# Estimates from a network trained on simulations for real and hypothetical materials

formula & space group & system & method & remark & result \\
\hline
Sr3Ti4ReO13 & P-1 & - & ML-r2SCAN, averaged at 300 K, over all directions & - & direction-averaged hole mass 6.5 mₑ \\
LaSc0.75Y0.25O3/KTaO3 heterostructure on KNbO3(001) & - & - & an ML model of a dielectric-dependent hybrid with spin–orbit coupling & this method failed a lab check & VBO (LaSc0.75Y0.25O3 − KTaO3) 0.08 eV \\
amorphous Si39Hf35Y26 oxide & - & - & ML-DFT (r2SCAN) & a learned potential made the glass & static dielectric constant 11.9 \\
In4 N5 Ti8 (0001) & P-3m1, #164 & - & ML-DFT (r2SCAN) & - & surface energy per unit area 0.75 J/m² \\
amorphous Ni69Nb31 oxynitride with 46% N & - & - & ML-r2SCAN+rVV10 & a learned potential made the glass & mass per unit volume 5.65 g/cm³ \\
Al1 Ca1 N1 O2 & Pmc21, #26 & for T = 300 K & ML-DFT (r2SCAN) & - & phonon thermal conductivity of the isotopically pure crystal 6.6 W m⁻¹ K⁻¹ \\
melt-quenched amorphous 51SiO2·49TeO2 & - & - & ML-r2SCAN with HSE06's shift & a learned potential made the glass; this method failed a lab check & predicted Tauc bandgap Eg 3.82 eV \\
amorphous Ga70La19Sc11 oxide & - & - & ML-hybrid DFT (HSE06) & a learned potential made the glass & predicted band gap Eg including band-tail states 4.57 eV \\
Ac1 La1 O7 Re1 W1 (123) & I41/a, #88 & - & ML-r2SCAN+U & - & surface energy per unit area 1.08 J/m² \\
Ba6 Ge1 K2 O16 Ta3 & Cc, #9 & - & ML-hybrid DFT (HSE06) & - & high-frequency dielectric constant 3.70 \\
Co6 Ga1 In5 & Immm, #71 & - & ML-DFT (r2SCAN) & - & plasma energy 3.20 eV \\
Sr2InGaO5 & Pnma & (111) surface & ML-DFT (r2SCAN) & - & ionization potential (IP) 4.81 eV \\
SrCaBiTaO6 & P3m1 & - & ML-DFT (r2SCAN) & - & high-frequency dielectric constant 4.54 \\
largely disordered NiPb on an a-HfSiO4 substrate & - & - & ML-DFT (r2SCAN) & a learned potential made the glass & W_sep (unrelaxed) 0.23 J/m² \\
La4Zr3Sc12Sb16P3 & R3m & - & ML-r2SCAN+rVV10 & - & plasma energy 2.16 eV \\
F7 Mg1 Nb1 & Pa-3, #205 & Pd incorporated on the Nb sublattice (PdNb) & ML-hybrid DFT (HSE06) & further charges may be stable & trap level Et − Ev (0/−) 2.91 eV \\
LaSc0.75In0.25O3/PbZrO3 heterostructure on LaSc0.75In0.25O3(001) & - & - & an ML model of a dielectric-dependent hybrid with spin–orbit coupling & this method failed a lab check & CBO (PbZrO3 − LaSc0.75In0.25O3) -2.17 eV \\
Ta3Re on amorphous HfO2 with 4.5 O/nm² between them & - & - & ML-DFT (r2SCAN) & a learned potential made the glass & W_sep (unrelaxed) 3.54 J/m² \\
Cd3Hf on an a-ZrO2 substrate & - & - & ML-DFT (r2SCAN) & a learned potential made the glass & W_sep (unrelaxed) 1.55 J/m² \\
carbon (C) & P63/mmc, #194 & Si at infinite dilution & ML-r2SCAN+rVV10 & - & solution energy E_sol (elemental solute reference) 4.62 eV \\
In1 Mg2 Ru2 & Cmmm, #65 & - & ML-DFT (r2SCAN) & - & predicted energy gap 0.00 eV \\
V3Si/H-terminated diamond(001) interface & - & - & ML-r2SCAN with HSE06 band edges & this method failed a lab check & n-type Schottky barrier height 4.87 eV \\
Si9 Tl1 & P21, #4 & - & ML-DFT (r2SCAN) & - & mean linear CTE at 300 K 6.3 10⁻⁶/K \\
Fdd2 Y3Ge5(001) on Fm-3m Rb2S(110), fit 3 & - & - & ML-r2SCAN+rVV10 with HSE06 band edges & this method failed a lab check & n-type Schottky barrier height 0.80 eV \\
sodium yttrium oxide (NaYO2) & C2/c, #15 & - & ML-hybrid DFT (HSE06) & - & high-frequency dielectric constant 3.25 \\
cubic GaAs(111)B on an orthorhombic ZnAs(001) substrate & - & - & ML-r2SCAN+rVV10 & this method failed a lab check & interfacial work of separation 1.02 J/m² \\
GaAs/ZnSSe (62.5% Se) heterostructure on GaAs(110) & - & - & ML-HSE06 with spin–orbit coupling & this method failed a lab check & CBO (ZnS0.375Se0.625 − GaAs) 0.01 eV \\
orthorhombic BaZnOS(010) on a tetragonal WSi2(110) substrate & - & - & ML-r2SCAN+rVV10 & this method failed a lab check & interfacial work of separation 1.03 J/m² \\
Ag1 Ba6 Pt2 & R3, #146 & - & ML-DFT (r2SCAN) & - & rigidity modulus 7.2 GPa \\
Al1 Ni12 Sc3 & P-62m, #189 & - & ML-DFT (r2SCAN) & - & predicted energy gap 0.00 eV \\
Ga2 O5 Zr1 & Cmcm, #63 & - & ML-DFT (r2SCAN) & - & electronic contribution to the dielectric constant from r2SCAN 3.94 \\
As4 H16 Mn1 Na4 V3 & Pm, #6 & - & ML-hybrid DFT (HSE06) & - & predicted energy gap 0.47 eV \\